Surrogate-model predictions

crystal  theory  work of separation W_sep [J m⁻²]
NbP(101)/Fe3Si(110) junction  surrogate r²SCAN+rVV10  3.46